Formula; Method; Remark; Density (d) [g/cc]
52.5HfO2–25Al2O3–22.5TiO2 glass (mol%); ML-r2SCAN+rVV10; a learned potential made the glass; 6.4
53.4SiO2–19.3In2O3–22.4ZnO–5Ga2O3 glass (mol%); ML-r2SCAN+rVV10; a learned potential made the glass; 4.4
amorphous Al54Y32Sr14 oxynitride with 42% N; ML-r2SCAN+rVV10; a learned potential made the glass; 4.1
74Ta2O5–26Ga2O3 glass (mol%); ML-r2SCAN+rVV10; a learned potential made the glass; 7.0